Machine-learning estimates, not calculations

Formula & Theory & Remark & Result \\
\hline
PrPt2(111) [Fd-3m]/CsICl2(01-12) [R-3m] interface & ML-predicted r2SCAN+rVV10 & this method failed a lab check: work of separation & separation work 2.09 J/m2 \\
NbAs(001) [I41md]/PtTe2(0001) [P-3m1] interface & ML-predicted r2SCAN+rVV10 & - & separation work 2.37 J/m2 \\
Ta(110) [Im-3m]/IrSi(010) [Pnma] interface & ML-predicted r2SCAN+rVV10 & - & separation work 4.94 J/m2 \\
Ag3Sn(100) [Pmmn]/YZn(111) [Pm-3m] interface & ML-predicted r2SCAN+rVV10 & - & separation work 2.16 J/m2 \\
IrO2(101) [P42/mnm]/Hf(0001) [P63/mmc] interface & ML-predicted r2SCAN+rVV10 & - & separation work 6.47 J/m2 \\
LaCuO3(10-14) [R-3c]/V3S(100) [I-42m] interface & ML-predicted r2SCAN+rVV10 & - & separation work 4.53 J/m2 \\
NdAlO3(10-14) [R-3c]/Rh2O3(010) [Pbcn] interface & ML-predicted r2SCAN+rVV10 & - & separation work 2.61 J/m2 \\
NaLuS2(0001) [R-3m]/LaCuOS(001) [P4/nmm] interface & ML-predicted r2SCAN+rVV10 & - & separation work 1.08 J/m2 \\
Al3Sc(111) deposited on rutile-type OsO2(110) & ML-predicted r2SCAN+rVV10 & this method has passed no lab check, and failed one on pairs that react & ideal work of separation (W_sep) 3.47 J/m2 \\
Ag(111) [Fm-3m]/YB6(111) [Pm-3m] interface & ML-predicted r2SCAN+rVV10 & - & separation work 1.64 J/m2 \\
R-3m PtTe(0001) on I41/amd HfSiO4(101) & ML-predicted r2SCAN+rVV10 & this method failed a lab check: work of separation & separation work 0.61 J/m2 \\
I4/mmm Ca4As2O(001) on I4/mmm Ca4Bi2O(001) & ML-predicted r2SCAN+rVV10 & - & separation work 1.22 J/m2 \\
Pt(100) [Fm-3m]/Pt3Ge2(001) [Pnma] interface & ML-predicted r2SCAN+rVV10 & - & separation work 3.32 J/m2 \\
BiVO4(11-1) [C2/c]/La2O3(0001) [P-3m1] interface & ML-predicted r2SCAN+rVV10 & - & separation work 0.72 J/m2 \\
Nb3B2(100) [P4/mbm]/GeO2(100) [P42/mnm] interface & ML-predicted r2SCAN+rVV10 & this method failed a lab check: work of separation & separation work 2.89 J/m2 \\
YSi2(11-20) [P6/mmm]/YPO4(100) [I41/amd] interface & ML-predicted r2SCAN+rVV10 & this method failed a lab check: work of separation & separation work 0.54 J/m2 \\
CoSi(111) [P213]/V2O5(001) [P21/m] interface & ML-predicted r2SCAN+rVV10 & this method failed a lab check: work of separation & separation work 1.71 J/m2 \\
P4/mmm FePd(101) on P6322 BaAl2O4(0001) & ML-predicted r2SCAN+rVV10 & this method failed a lab check: work of separation & separation work 1.74 J/m2 \\
WSe2(0001) [P63/mmc]/Mg2NF(001) [I41/amd] interface & ML-predicted r2SCAN+rVV10 & - & separation work 0.47 J/m2 \\
CoPt(001) [P4/mmm]/InTe(111) [Fm-3m] interface & ML-predicted r2SCAN+rVV10 & - & separation work 2.5 J/m2 \\
ZrO2(100) [Pca21]/Ba2ZnSb2(010) [Ibam] interface & ML-predicted r2SCAN+rVV10 & - & separation work 0.86 J/m2 \\
Ca(001) deposited on WSi-ended W5Si3-type W5Si3(110) & ML-predicted r2SCAN+rVV10 & this method has passed no lab check, and failed one on pairs that react & ideal work of separation (W_sep) 2.5 J/m2 \\
F-43m SiC(100) on Fd-3m CoCr2O4(100) & ML-predicted r2SCAN+rVV10 & - & separation work 6.67 J/m2 \\
RuAl(110) deposited on fluorite-type BaF2(110) & ML-predicted r2SCAN+rVV10 & this method failed a lab check: a work of adhesion's change between two substrates & ideal work of separation (W_sep) 0.41 J/m2 \\